Formula  Symmetry  Method  Smallest principal plasma frequency [eV]
Pr10Nb15Al2Zn3Ge20  P1, triclinic  ML-DFT-r2SCAN  1.36
LaYCd9In5Co3  P2/m, monoclinic  ML-DFT-r2SCAN  2.05
V2Mo4Ir5Pt15Rh10  P1, triclinic  ML-DFT-r2SCAN  3.01
Fe2PdSn  P3m1  ML-DFT-r2SCAN  4.67
intermetallic Sc5Ag4Al  P4/mmm, tetragonal  ML-DFT-r2SCAN  3.39
lanthanum magnesium rhodium antimonide La2MgRh3Sb4  P-4m2, tetragonal  ML-DFT-r2SCAN  2.50
intermetallic SrRhAgSn  Pnc2, orthorhombic  ML-DFT-r2SCAN  2.52
intermetallic Cu2MoAu  P4/mmm, tetragonal  ML-DFT-r2SCAN  4.92
manganese tantalum telluride MnTaTe4  P-3m1, trigonal  ML-r2SCAN+rVV10  1.89
OPd3P  C222_1, orthorhombic  ML-DFT-r2SCAN  2.09
intermetallic Mg4Fe5Ga  P4/mmm, tetragonal  ML-DFT-r2SCAN  2.68
intermetallic SrMg2Zn4  I4/mmm, tetragonal  ML-DFT-r2SCAN  4.76
ZnCuGe2Te2Se2  Cmc21  ML-DFT-r2SCAN  1.22
Ru2ICl5  Pmmn, orthorhombic  ML-r2SCAN+rVV10  0.43
intermetallic YAuMn  Pnma, orthorhombic  ML-DFT-r2SCAN  1.94
cobalt aluminum telluride Co8Al2Te  C2/m, monoclinic  ML-DFT-r2SCAN  3.62
intermetallic Y5Cu4  C2/m, monoclinic  ML-DFT-r2SCAN  2.19
BaFe2As2 (Ba-122)  I4/mmm, tetragonal  ML-DFT-r2SCAN  0.63
intermetallic Fe2Rh  Cmmm, orthorhombic  ML-DFT-r2SCAN  5.02
intermetallic BaAuNi  P-6m2, hexagonal  ML-DFT-r2SCAN  2.23
intermetallic Ba2CaMg  P4mm, tetragonal  ML-DFT-r2SCAN  1.63
Fe3Rh4  C2/m  ML-DFT-r2SCAN  3.76
intermetallic CrNi2Pd  I-4m2, tetragonal  ML-DFT-r2SCAN  3.40
Zr3NiCuPtCd3  P-6, hexagonal  ML-DFT-r2SCAN  2.20